# Approximate values from a learned model for real and hypothetical materials

According to ML-r2SCAN+rVV10, Zr-Ge-Hf-O-N glass (cation ratio Zr:Ge:Hf = 57:22:21, N/(N+O) = 0.17) (remark: a learned potential made the glass) has a formation energy of -2.93 eV/atom.

According to ML-r2SCAN+rVV10 with HSE06 band edges, Pnma NiSi(001) on P63/mmc GaSe(0001) (remark: this method failed a lab check) has an electron barrier of 0.39 eV.

According to ML-r²SCAN, the (001) surface of LaBi3Mn8O20 (Pm) has an ionization potential of 5.06 eV.

At the ML-r2SCAN+rVV10 with HSE06 band edges level, monolayer WSSe (S side down) on NbN(100) (remark: this method failed a lab check) shows an electron barrier of 0.31 eV.